Surrogate-model predictions

At the estimated r²SCAN+rVV10 level, a cubic LaSn3(110)/monoclinic Nb2Se(001) junction shows a work per unit area to separate the interface into two free surfaces of 1 J m⁻².

According to estimated r²SCAN+rVV10, a cubic Cs(100)/tetragonal AuI(001) junction (remark: this method failed a lab check: work of separation) has a work per unit area to separate the interface into two free surfaces of 0.7 J m⁻².